{"compound": "Ba2 Cs1 Fe1 Nb4 O14", "space_group": "P-1", "method": "ML-DFT (r2SCAN)", "hole mass [m_e]": 13.2}